At the ML-r2SCAN+rVV10 with HSE06 band edges level, PtS(100) deposited on AlF3(0001), lattice match 2 shows a valence band offset (PtS relative to AlF3) of 6.0 eV.
At the ML-r2SCAN+rVV10 with HSE06 band edges level, AgBr(110) deposited on AlInAs2(001) [zincblende (100)] shows a valence band offset (AgBr relative to AlInAs2) of -0.8 eV.
At the ML-r2SCAN+rVV10 with HSE06 band edges level, hexagonal MoTe2(0001) deposited on trigonal Si3N4(10-10) shows a valence band offset (MoTe2 relative to Si3N4) of 0.8 eV.
According to ML-r2SCAN+rVV10 with HSE06 band edges, ErAuSn(110) deposited on Ge(111) (remark: 4f levels left out) has a valence band offset (ErAuSn relative to Ge) of 0.2 eV.
At the ML-r2SCAN+rVV10 with HSE06 band edges level, hexagonal GaN(0001)A deposited on SrSiO3(10-1) shows a valence band offset (GaN relative to SrSiO3) of 1.4 eV.
According to ML-r2SCAN+rVV10 with HSE06 band edges, TlAsS2(001) deposited on SrCN2(01-12), lattice match 2 has a valence band offset (TlAsS2 relative to SrCN2) of 0.2 eV.
According to ML-r2SCAN+rVV10 with HSE06 band edges, C2/c GdNbO4(22-1) on P63mc PbI2(0001) [4H polytype] (remark: 4f levels left out) has a valence band offset (GdNbO4 relative to PbI2) of -1.5 eV.
According to ML-r2SCAN+rVV10 with HSE06 band edges, B4C(010) deposited on AgTcO4(112) has a valence band offset (B4C relative to AgTcO4) of 1.0 eV.
According to ML-r2SCAN+rVV10 with HSE06 band edges, Rb2Se(111) deposited on GeAsSe(001) has a valence band offset (Rb2Se relative to GeAsSe) of 1.4 eV.
According to ML-r2SCAN+rVV10 with HSE06 band edges, Fm-3m BaSe(100) on Fm-3m BaTe(100) has a valence band offset (BaSe relative to BaTe) of -0.5 eV.
According to ML-r2SCAN+rVV10 with HSE06 band edges, CdSnP2(110) deposited on Ag2SO4(111) has a valence band offset (CdSnP2 relative to Ag2SO4) of 1.4 eV.
At the ML-r2SCAN+rVV10 with HSE06 band edges level, Pmn21 Cu3PSe4(010) on F-43m ZnTe(110) shows a valence band offset (Cu3PSe4 relative to ZnTe) of 0.1 eV.
According to ML-r2SCAN+rVV10 with HSE06 band edges, BAs(110) deposited on GeSb2Te4(0001) has a valence band offset (BAs relative to GeSb2Te4) of -0.4 eV.
At the ML-r2SCAN+rVV10 with HSE06 band edges level, Fm-3m CdF2(111) on P-3m1 CaMg2Sb2(0001) shows a valence band offset (CdF2 relative to CaMg2Sb2) of -5.1 eV.
At the ML-r2SCAN+rVV10 with HSE06 band edges level, P-3m1 La2O2S(0001) on Pmn21 Ag3PS4(110) shows a valence band offset (La2O2S relative to Ag3PS4) of -0.4 eV.
At the ML-r2SCAN+rVV10 with HSE06 band edges level, In6S7(100) deposited on Ga2Se3(010) shows a valence band offset (In6S7 relative to Ga2Se3) of 0.7 eV.
At the ML-r2SCAN+rVV10 with HSE06 band edges level, YOF(01-12) deposited on trigonal SiO2(01-11) shows a valence band offset (YOF relative to SiO2) of 1.0 eV.
According to ML-r2SCAN+rVV10 with HSE06 band edges, BaNiO3(11-20) deposited on KCl(100) has a valence band offset (BaNiO3 relative to KCl) of 0.4 eV.
According to ML-r2SCAN+rVV10 with HSE06 band edges, GdVO4(110) deposited on AlInAs2(100) [zincblende (110)] (remark: 4f levels left out) has a valence band offset (GdVO4 relative to AlInAs2) of -3.8 eV.
At the ML-r2SCAN+rVV10 with HSE06 band edges level, Fm-3m Ar(111) on R-3c Al2O3(0001) shows a valence band offset (Ar relative to Al2O3) of -4.0 eV.
According to ML-r2SCAN+rVV10 with HSE06 band edges, F-43m CuI(100) on I-4 ZnIn2Te4(001), fit 3 has a valence band offset (CuI relative to ZnIn2Te4) of 0.3 eV.
At the ML-r2SCAN+rVV10 with HSE06 band edges level, Cmcm InBr(110) on R3m BaTiO3(11-20) shows a valence band offset (InBr relative to BaTiO3) of 2.8 eV.
At the ML-r2SCAN+rVV10 with HSE06 band edges level, PdSe2(001) deposited on CuScO2(11-22) shows a valence band offset (PdSe2 relative to CuScO2) of 0.5 eV.
At the ML-r2SCAN+rVV10 with HSE06 band edges level, F-43m GaP(110) on C2/m In2Ge2O7(111) shows a valence band offset (GaP relative to In2Ge2O7) of 2.9 eV.